ML estimates for known or invented materials (not calculations)

With ML-r²SCAN+rVV10, we obtain for Gd2BiO2 (001) deposited on LiRhO2 (10-14), coincidence cell 2 (remark: this method failed a lab check) a work per unit area to separate the interface into two free surfaces of 2.80 J m⁻².
With ML-r²SCAN+rVV10, we obtain for TbAs (100) deposited on cubic La2O3 (110) (remark: this method failed a lab check) a work per unit area to separate the interface into two free surfaces of 0.95 J m⁻².